formula	space group	case	functional	remark	result
film of Y<sub>3</sub>Ba on amorphous SiO<sub>2</sub>	-	-	ML-r²SCAN	a learned potential made the glass	unrelaxed work of separation 3.05 J/m²
Ti<sub>6</sub>RuSn	Pm-3	(321) surface plane	ML-r²SCAN	-	work function 3.64 eV